| compound | space group | case | functional | remark | result |
|---|---|---|---|---|---|
| a-Si₀.₇₃Mg₀.₂₇O₁.₁₇₄N₀.₃₇₁ | - | - | ML-DFT (r2SCAN) | a learned potential made the glass | formation energy -2.4 eV/atom |
| VTaCs₂N₄ | I4̄, tetragonal | V/Cs site exchange, charge: 0 | ML-DFT (r2SCAN) | - | energy to exchange two nearby atoms 6.7 eV |
| amorphous Ge7Te60S33 | - | - | ML-r2SCAN with HSE06's shift | a learned potential made the glass; this method failed a lab check | estimated Tauc gap 0.7 eV |
| TmCuSi | P63/mmc | - | ML-DFT (r2SCAN) | - | bulk modulus 107 GPa |
| SrRuGe3 | P63/mmc | - | ML-DFT (r2SCAN) | - | energy of formation -0.4 eV per atom |
| (010)-oriented GaTiLaN₃ surface | Cc, monoclinic | - | ML-DFT (r2SCAN) | - | surface energy 1.3 J/m² |
| AlCoCuS4 | P1 | - | ML-DFT (r2SCAN) | - | estimated band gap 0.0 eV |
| Ca6Mo3O14 | P3 | - | ML-DFT (r2SCAN) | - | bulk modulus 95 GPa |